Machine-learning estimates, not calculations

Crystal & Case & Functional & Remark & Result \\
\hline
4H-SiC & interstitial nitrogen beside aluminum replacing a silicon atom & ML-HSE06 & shallow levels aren't counted & transition level above valence band (+2/+1) 0.15 eV \\
polar orthorhombic HfO2 & Mn_i defect paired with Cd substituting for Hf at nearest-neighbour distance & ML-estimated HSE06 & - & binding energy (attraction positive) for Cd_Hf(-2) + Mn_i(0) → Cd_Hf–Mn_i(-2) 0.43 eV \\
silicon & Sc on Si's site next to Sn on Si's site & surrogate HSE06 & - & binding energy (positive if they attract) (Sc_Si(0) + Sn_Si(0) → Sc_Si–Sn_Si(0)) 0.25 eV \\